Within ML-DFT (r2SCAN), Tc3Ni on amorphous ZrO2 with 2 O/nm² between them (remark: a learned potential made the glass; this method failed a lab check) is found to have a gate electrode EWF of 4.43 eV. Within an ML model of a dielectric-dependent hybrid with spin–orbit coupling, the β-(Al$_{0.125}$Ga$_{0.875}$)$_2$O$_3$/β-Al$_{1.25}$In$_{0.25}$Ga$_{0.5}$O$_3$ heterojunction, ($\bar{2}$01) orientation, at the in-plane lattice constant of β-AlGaO$_3$ (remark: this method failed a lab check) is found to have a valence band step from β-Al$_{1.25}$In$_{0.25}$Ga$_{0.5}$O$_3$ to β-Al$_{0.25}$Ga$_{1.75}$O$_3$ of 0.04 eV. K$_4$Sn$_3$ (space group I$\bar{4}$3d) was studied in ML-DFT (r2SCAN), where its K$_0$ equals 13.4 GPa. Within ML-DFT (r2SCAN), SrSnSiO$_5$ (space group Ibam) (remark: without LO-TO splitting) is found to have an ω$_{max}$(Γ) of 987 cm⁻¹.